Estimates, from a fitted model

# ML-estimated T_m [K]; ML-estimated tensile modulus [GPa]
Dy26Pd8In9 intermetallic is 1327 75
Ho2Tm2SiO8 is 2326 191
OH2Ti is 1156 152
cadmium molybdenum nickel antimonide (CdMo3NiSb7) is 1275 133
InRu2 (Pnma) is 1623 186
Se2Rh0.273Pd0.637 is 1061 71
cubic potassium lanthanum chloride (K3LaCl6) (Fm-3m, #225) is 971 20.3
hexagonal ErMo2 intermetallic (P6_3/mmc, #194) is 2093 131
calcium molybdenum oxide (Ca3MoO6) is 2280 157
potassium cobalt bromide (K5Co3Br11) is 731 17.9
Rb1.8Cs0.2TeBr6 is 964 18.2
manganese cobalt silicide (Mn2CoSi) is 1672 285
indium arsenide (In2As) is 670 53
CeAgSe2 (P21/c) is 1576 64
tin chloride (SnCl4) is 290 11.8
CdH2 is 452 37.7